These calculated values have been blurred a little, so none is exact

[approximate HSE06] rhombohedral AlLaO3, nearest-neighbor V_{Al}–V_{O} pair: pair binding energy (V_{Al}[−3] + V_{O}[+2] -> (V_{Al}–V_{O})[−1], > 0 is attractive) = 1.84 eV
[approximate HSE06] monoclinic HfO2, nearest-neighbor Sr_{Hf}–Ti_{Hf} pair (remark: the host may rearrange around Sr_Hf–Ti_Hf(+1); a lower state of Sr_Hf–Ti_Hf(+1) may be missing; the host may rearrange around Sr_Hf(+1)): pair binding energy (Sr_{Hf}[+1] + Ti_{Hf}[0] -> (Sr_{Hf}–Ti_{Hf})[+1], > 0 is attractive) = 0.98 eV
[approximate HSE06] cadmium telluride (CdTe), nearest-neighbor As_{Te}–V_{Cd} pair (remark: As_Te–v_Cd can rearrange into a lower defect): pair binding energy (As_{Te}[−1] + V_{Cd}[−1] -> (As_{Te}–V_{Cd})[−2], > 0 is attractive) = 0.29 eV
[approximate HSE06] Si, nearest-neighbor P_{Si}–V_{Si} pair: pair binding energy (P_{Si}[+1] + V_{Si}[−1] -> (P_{Si}–V_{Si})[0], > 0 is attractive) = 1.07 eV